Cs₃Tb₂Br₉(0001) slab [R-3c, rhombohedral] by ML-r2SCAN+rVV10 → γ_surf 0.16 J m-2
Ba₂SiTe₄(101) slab [P2₁/m, monoclinic], from the bulk band edges by ML-r2SCAN+rVV10 → E_vac − E_VBM 4.46 eV
Ba4IrO6 [R-3c] by ML-PBEsol+U (remark: without LO-TO splitting) → maximum zone-center phonon frequency (no LO-TO splitting) 533 1/cm
cubic MgRh₂O₄ (100) deposited on rhombohedral Ba₃Nb₂O₈ (01-12) by ML-r2SCAN+rVV10 with HSE06 band edges → valence band offset (MgRh₂O₄ relative to Ba₃Nb₂O₈) 1.37 eV
TiRh₆Pd₅(010) slab [Cmmm, orthorhombic] by ML-RPBE → RPBE-calculated oxygen adsorption energy ΔE_O* 1.01 eV
cubic Mg₂Ge (111) grown on trigonal CaSb₂O₆ (10-12) by ML-r2SCAN+rVV10 (remark: this method failed a lab check) → interface separation energy 1.73 J m-2
TeCrO6 [R3m] by ML-r²SCAN → me* 4.1 m_e
YTiF₇ [P1, triclinic], 300 K by ML-r²SCAN → phonon thermal conductivity of the isotopically pure crystal 1.24 W/(m K)
Tl₂SrS₂ [R-3m, rhombohedral] by ML-optB86b-vdW → predicted Eg 1.51 eV
Ir₆Ge [I4/mmm, tetragonal], pair of Ge_Ir and Ir_Ge antisite defects, charge: 0 by ML-r²SCAN → energy required to interchange two atoms on nearby lattice sites 1.11 eV
W (110)/1L-MoSe₂ by ML-r2SCAN+rVV10 → work per unit area to rigidly separate the interface 1.52 J m-2
CoMoNiB₂ [P4/nmm, tetragonal] by ML-r²SCAN → enthalpy of formation -0.33 eV per atom